## AcMg2NbN4 [Pmn21], Nb on Mg's site, in the growth that favours it most
ML-r2SCAN with HSE06 band edges results
remark: further charges may be stable
formation energy for EF in the middle of the band gap: 1.1 eV

## Ca2SrSe3 [P-3m1], N_Se defect, in the growth regime where the defect forms most readily
ML-r2SCAN+rVV10 with HSE06 band edges results
remark: further charges may be stable
formation energy for EF in the middle of the band gap: 1.7 eV

## TaAlO4 [I4_1md], Be_Al defect, in the growth regime where the defect forms most readily
ML-r2SCAN with HSE06 band edges results
remark: further charges may be stable
formation energy for EF in the middle of the band gap: 0.8 eV

## Ag7PS6 [P213], N on S's site, in the growth that favours it most
ML-r2SCAN with HSE06 band edges results
remark: further charges may be stable
formation energy for EF in the middle of the band gap: 2.5 eV

## Mo4Ba7O19 [C2/m], Cl_O defect, in the growth regime where the defect forms most readily
ML-r2SCAN with HSE06 band edges results
remark: further charges may be stable
formation energy for EF in the middle of the band gap: 0.7 eV

## AgInAl4Te8 [C2], In on Al's site, in the growth that favours it most
ML-r2SCAN+rVV10 with HSE06 band edges results
remark: further charges may be stable
formation energy for EF in the middle of the band gap: 0.0 eV

## Al5CoTe3O18 [Cmm2], O_i defect, in the growth regime where the defect forms most readily
ML-r2SCAN with HSE06 band edges results
remark: further charges may be stable
formation energy for EF in the middle of the band gap: 4.1 eV

## BN [P6_3/mmc], V_B defect, in the growth regime where the defect forms most readily
ML-r2SCAN+rVV10 with HSE06 band edges results
remark: further charges may be stable
formation energy for EF in the middle of the band gap: 7.3 eV

## orthorhombic perovskite ScYO3, V_Sc defect, in the growth regime where the defect forms most readily
ML-r2SCAN with HSE06 band edges results
remark: further charges may be stable
formation energy for EF in the middle of the band gap: 0.2 eV

## stannite SnCdCu2Te4, Sn_Cu defect, in the growth regime where the defect forms most readily
ML-r2SCAN+rVV10 with HSE06 band edges results
remark: further charges may be stable
formation energy for EF in the middle of the band gap: 1.5 eV

## CdGa4As4Se [R3m], Se vacancy, in the growth that favours it most
ML-r2SCAN with HSE06 band edges results
remark: further charges may be stable
formation energy for EF in the middle of the band gap: 0.8 eV

## Tl2Sc4O7 [C2/m], Sc on Tl's site, in the growth that favours it most
ML-r2SCAN with HSE06 band edges results
remark: further charges may be stable
formation energy for EF in the middle of the band gap: 2.4 eV

## Li8N2Se [I4_1md], Co_Li defect, in the growth regime where the defect forms most readily
ML-r2SCAN with HSE06 band edges results
remark: further charges may be stable
formation energy for EF in the middle of the band gap: 1.2 eV

## LiSi [P2_13], Sn_Si defect, in the growth regime where the defect forms most readily
ML-r2SCAN with HSE06 band edges results
remark: further charges may be stable
formation energy for EF in the middle of the band gap: 0.5 eV

## BiIr2Ti2As [Pm], Te_As defect, in the growth regime where the defect forms most readily
ML-r2SCAN with HSE06 band edges results
remark: further charges may be stable
formation energy for EF in the middle of the band gap: 0.2 eV

## MoMg3N4 [Fmm2], Mg_N defect, in the growth regime where the defect forms most readily
ML-r2SCAN with HSE06 band edges results
remark: further charges may be stable
formation energy for EF in the middle of the band gap: 3.8 eV

## Ag9As3Se8S4 [Pmn21], Ag vacancy, in the growth that favours it most
ML-r2SCAN with HSE06 band edges results
remark: further charges may be stable
formation energy for EF in the middle of the band gap: 0.2 eV

## InMg2NaSe4 [I-42m], Mg_In defect, in the growth regime where the defect forms most readily
ML-r2SCAN+rVV10 with HSE06 band edges results
remark: further charges may be stable
formation energy for EF in the middle of the band gap: 0.5 eV

## VCs4Se4 [P-42_1c], Cs_i defect, in the growth regime where the defect forms most readily
ML-r2SCAN+rVV10 with HSE06 band edges results
remark: further charges may be stable
formation energy for EF in the middle of the band gap: 1.0 eV

## Ta3GaO9 [P-62m], Cl_i defect
an ML model of the study of a defect (r2SCAN, against HSE06's band edges) results
remark: further charges may be stable
defect formation enthalpy at mid-gap EF under the growth conditions most favourable to the defect: 1.4 eV

## Al6Te7 [P2_1/m], P_Te defect, in the growth regime where the defect forms most readily
ML-r2SCAN with HSE06 band edges results
remark: further charges may be stable
formation energy for EF in the middle of the band gap: 0.5 eV

## BaYAgSe3 [Cmcm], Nb on Y's site, in the growth that favours it most
ML-r2SCAN+rVV10 with HSE06 band edges results
remark: further charges may be stable
formation energy for EF in the middle of the band gap: 1.2 eV

## Mo2HfO8 [C2/c], Ni_Hf defect, in the growth regime where the defect forms most readily
ML-r2SCAN with HSE06 band edges results
remark: further charges may be stable
formation energy for EF in the middle of the band gap: 2.9 eV

## SrSeO3 [P2_1/m], Al_O defect, in the growth regime where the defect forms most readily
ML-r2SCAN with HSE06 band edges results
remark: further charges may be stable
formation energy for EF in the middle of the band gap: 5.7 eV

## MoMgO4 [P2/c], H_i defect
an ML model of the study of a defect (r2SCAN, against HSE06's band edges) results
remark: further charges may be stable
defect formation enthalpy at mid-gap EF under the growth conditions most favourable to the defect: -0.6 eV

## AgNa2SbS4 [I-42m], interstitial H, in the growth that favours it most
ML-r2SCAN with HSE06 band edges results
remark: further charges may be stable
formation energy for EF in the middle of the band gap: 1.3 eV

## Ag2TeS3 [Cmc21], Ag vacancy, in the growth that favours it most
ML-r2SCAN+rVV10 with HSE06 band edges results
remark: further charges may be stable
formation energy for EF in the middle of the band gap: 0.1 eV

## Ga2Ru [Fddd], Al_Ga defect, in the growth regime where the defect forms most readily
ML-r2SCAN with HSE06 band edges results
remark: further charges may be stable
formation energy for EF in the middle of the band gap: 0.0 eV

## Cs2NaErCl6 [Fm-3m], S on Cl's site, in the growth that favours it most
ML-r2SCAN+rVV10 with HSE06 band edges results
remark: further charges may be stable
formation energy for EF in the middle of the band gap: 1.2 eV

## Ag6GeO4(SO4) [I41/amd], Ga on Ge's site
an ML model of the study of a defect (r2SCAN, against HSE06's band edges) results
remark: further charges may be stable
defect formation enthalpy at mid-gap EF under the growth conditions most favourable to the defect: 1.1 eV

## ZnGa2TeS3 [P1], Cl on S's site, in the growth that favours it most
ML-r2SCAN+rVV10 with HSE06 band edges results
remark: further charges may be stable
formation energy for EF in the middle of the band gap: 0.8 eV

## GaCdSbS [R3m], V_Sb defect, in the growth regime where the defect forms most readily
ML-r2SCAN+rVV10 with HSE06 band edges results
remark: further charges may be stable
formation energy for EF in the middle of the band gap: 2.2 eV